Machine-learning estimates, not calculations

Crystal & Symmetry & Case & Method & Remark & Result \\
\hline
ordered zinc-blende Si0.5Ge0.5 & - & Bi hopping between interstitial positions, q=+1 & surrogate r²SCAN & - & migration barrier 1.45 eV \\
sinoite (Si2N2O) & - & Ca–Si complex (Ca_Si–Si_O) & ML-estimated HSE06 & shallow levels aren't counted & E_CBM - E(-3/-4) 1.67 eV \\
GaN & - & Cd hopping between interstitial positions, q=0 & ML-predicted HSE06 & - & migration barrier 0.79 eV \\
HfO2 & #29 & As–Mn complex (As_Hf–Mn_i) & ML-predicted HSE06 & shallow levels aren't counted & E(+5/+4) - E_VBM 1.16 eV \\
ZnO & - & Sc–Mn complex (Sc_Zn–Mn_i) & surrogate HSE06 & shallow levels aren't counted & E_CBM - E(+1/0) 0.03 eV \\
HfZrO4 & Pc & interstitial Co next to interstitial N, an ordered alloy & ML-HSE06 & - & association energy ((Co_i–N_i) (q = +1) from Co_i (q = +2) + N_i (q = -1), positive if bound) 0.94 eV \\
AlN & - & Br–Fe complex (Br_N–Fe_Al) & ML-predicted HSE06 & - & association energy (neutral pair from neutral constituents, positive if bound) 2.35 eV \\
bixbyite Y2O3 & - & I hopping between interstitial positions, q=-1 & ML-predicted HSE06 & - & migration barrier 1.42 eV \\